Ba2Zn2InBi3Au2 [#14]; ML-r2SCAN+rVV10; formation energy per atom -0.55 eV per atom
Sr3BiN(110)/Sb2Te3(0001); ML-r2SCAN+rVV10 with HSE06 band edges; Ev(film) - Ev(substrate) 0.63 eV
Si-Al-Ta-O-N glass (cation ratio Si:Al:Ta = 79:12:9, N/(N+O) = 0.1); ML-r2SCAN meta-GGA (remark: a learned potential made the glass); estimated band gap (tail states included) 3.25 eV
Tl8CaO5 [#166], carriers: both; ML-HSE06 with spin-orbit coupling where it matters; conduction-band effective mass 0.33 m_e
aluminum magnesium oxide glass (Mg/(Al+Mg) = 0.12); ML-r2SCAN with HSE06's shift (remark: a learned potential made the glass; this method failed a lab check); estimated optical band gap Eg from the Tauc plot 5.34 eV
NiGe64 (02-21) surface [#166]; ML-r2SCAN meta-GGA; E_vac − EF 4.75 eV
ScTiGa2Ge [#139]; ML-r2SCAN meta-GGA; Drude plasma energy ħΩ_p 3.80 eV
K2Zn(H2P2O7)2·2H2O [#2], Fe(K) center, at the chemical potential limit most favorable to the defect; ML-r2SCAN with HSE06 band edges (remark: further charges may be stable); energy of defect formation with the Fermi level at the gap centre 2.29 eV